Estimates only: a machine-learned model predicted what each named method would give, and no value below is a calculation or measurement. Some random noise has been added.

Evaluating the pair dissociation energy (energy needed to split the neutral pair into isolated neutral defects) for a defect pair in Ge (Fd-3m) with the Au_i defect next to one Nb atom in an interstitial position with ML-HSE06 gives 1.22 eV.
ML-HSE06 predicts the interstitial-to-cluster binding energy for Li at an interstitial site trapped by the dopant-decorated vacancy Te4V in silicon (remark: all defects neutral) to be 0.0 eV.
ML-r2SCAN | Ge on the Si sublattice placed at the K-on-Si(001) interface (remark: an idealized interface) | segregation energy (negative when the best interface site is more stable than a site inside the semiconductor) | -0.3 eV
The segregation energy (negative when the best interface site is more stable than a site inside the semiconductor) that ML-r2SCAN assigns to substitutional P on the Si site placed at the Pd-on-Si(111) interface (remark: an idealized interface) is -1.1 eV.
The neutral-state binding energy obtained with ML-HSE06 for the Ag interstitial as a nearest neighbour of one Nb atom in place of a host Ge atom in SiGe, ordered as zinc blende (the real alloy is random) is 2.40 eV.
The minimum segregation energy (interface minus semiconductor interior, at the most favourable site) that ML-r2SCAN assigns to an interstitial Al atom in the interfacial region of V3Si/Si(110) (remark: an idealized interface) is -2.5 eV.
The predicted relaxed work of separation (cost per unit area of detaching the film, with the impurity on the more favourable face) for the Ir(111)/rock salt-type TaN(001) interface with B at 0.87 monolayer coverage (remark: not checked against measurements), using ML-r2SCAN, is 3.1 J/m2.
With exchange and correlation described by ML-HSE06, the binding energy (separated minus paired, all defects neutral) for one Sb atom in place of a host As atom and Zr on the In sublattice side by side in InGaAs2 is 0.17 eV.
With exchange and correlation described by ML-r2SCAN, the relaxed interfacial work of separation for In(101)/aluminium diboride-type MgB2(10-11) with Cr at 13.3 atoms per nm² between film and substrate (remark: not checked against measurements) is 2.6 J/m2.
Next is one Hf atom in an interstitial position next to Cl at an interstitial site in BAs (F-43m) (remark: all defects neutral), where ML-HSE06 puts the pairwise binding energy at 1.2 eV.
Based on ML-HSE06, the neutral binding energy (referenced to the two isolated neutral defects, positive if pairing is favoured) for a single Sn atom replacing Ge in the first coordination shell of C at an interstitial site in SiGe, ordered as zinc blende (the real alloy is random) is estimated at about 0.7 eV.
According to ML-r2SCAN, the segregation energy per atom (most stable interface position minus a position inside the semiconductor) for the TaSi2/SiGe(110) interface with an extra W atom between lattice sites (remark: an idealized interface) equals -3.56 eV.
What does ML-r2SCAN+rVV10 give for the impurity-modified work of separation of the interface between Ir(111) and Ta2O5(111) (B-type pentoxide structure) containing 2.0e14 atoms/cm² of S (remark: this method failed a lab check: a work of adhesion's change between two substrates)? 0.5 J/m².
